crystal, symmetry, functional, Poisson coefficient
SrPd5Ge2 (strontium palladium germanide), #71, ML-r2SCAN, 0.328